Estimates for ideal, clean interfaces

LaNi2 (100) (Fd-3m)/SiO2 (100) (I-42d) interface by ML-r2SCAN+rVV10 (remark: this method failed a lab check: work of separation) -> work of separation 2.77 J/m²
YSi2 (11-20) (P6/mmm)/Nb (110) (Im-3m) interface by ML-r2SCAN+rVV10 -> work of separation 3.19 J/m²
Pm-3m NbIr3(110) on C2/c ZrMo2O8(001) by ML-r2SCAN+rVV10 (remark: this method failed a lab check: work of separation) -> work of separation 2.17 J/m²
PrOCl (001) (P4/nmm)/BaGeO3 (001) (P2_12_12_1) interface by ML-r2SCAN+rVV10 -> work of separation 0.31 J/m²
MoSe2 (0001) (P6_3/mmc)/CaBr2 (010) (Pnnm) interface by ML-r2SCAN+rVV10 -> work of separation 0.17 J/m²
P-6m2 WC(10-11) on P42/mnm TaO2(100) by ML-r2SCAN+rVV10 -> work of separation 3.05 J/m²
Si (111) (Fd-3m)/Ag3PS4 (010) (Pmn2_1) interface by ML-r2SCAN+rVV10 -> work of separation 1.62 J/m²
NiB (010) (Cmcm)/SnSe2 (0001) (P-3m1) interface by ML-r2SCAN+rVV10 (remark: this method failed a lab check: work of separation) -> work of separation 0.77 J/m²
Fe2B (001) (I4/mcm)/Bi2Ir2O7 (100) (Fd-3m) interface by ML-r2SCAN+rVV10 -> work of separation 2.55 J/m²
BaNb7O9 (001) (P4/mmm)/Ag (111) (Fm-3m) interface by ML-r2SCAN+rVV10 -> work of separation 1.07 J/m²
C2/m NbAs2(001) on P63/mmc Lu(0001) by ML-r2SCAN+rVV10 -> work of separation 4.29 J/m²
Nb (110)/Sr-ended SrVO3 (001) by ML-r2SCAN+rVV10 (remark: this method has passed no lab check, and failed one on pairs that react) -> work of separation 1.76 J/m²
Tb (0001) (P6_3/mmc)/Os (0001) (P6_3/mmc) interface by ML-r2SCAN+rVV10 -> work of separation 4.18 J/m²
Ta3AlC2 (0001) (P6_3/mmc)/Ir (111) (Fm-3m) interface by ML-r2SCAN+rVV10 -> work of separation 6.44 J/m²
CrO2 (110) (P4_2/mnm)/CaHBr (001) (P4/nmm) interface by ML-r2SCAN+rVV10 (remark: this method failed a lab check: work of separation) -> work of separation 0.4 J/m²
P-3m1 La2O3(01-11) on R-3m RbLuS2(0001) by ML-r2SCAN+rVV10 -> work of separation 0.24 J/m²
ScGe2 (010) (Cmcm)/Li2Te (110) (Fm-3m) interface by ML-r2SCAN+rVV10 (remark: this method failed a lab check: work of separation) -> work of separation 0.64 J/m²
Pm-3m KZnF3(110) on I4/mmm Pr2O2Te(101) by ML-r2SCAN+rVV10 -> work of separation 0.59 J/m²
Fm-3m La(111) on Fm-3m ZrN(100) by ML-r2SCAN+rVV10 -> work of separation 2.16 J/m²
Sn (110) (I4_1/amd)/KNdTe2 (10-11) (R-3m) interface by ML-r2SCAN+rVV10 (remark: this method failed a lab check: work of separation) -> work of separation 0.48 J/m²
Nb5Si3 (101) (I4/mcm)/SnNb2O6 (100) (C2/c) interface by ML-r2SCAN+rVV10 (remark: this method failed a lab check: work of separation) -> work of separation 2.33 J/m²
P-3m1 Ba3MgNb2O9(11-20) on Fm-3m Cs2TeCl6(110) by ML-r2SCAN+rVV10 -> work of separation 0.6 J/m²
Cu (111) (Fm-3m)/Cr (111) (Im-3m) interface by ML-r2SCAN+rVV10 -> work of separation 3.49 J/m²
Ti5Si4 (100) (P4_12_12)/Rh2P (111) (Fm-3m) interface by ML-r2SCAN+rVV10 -> work of separation 3.82 J/m²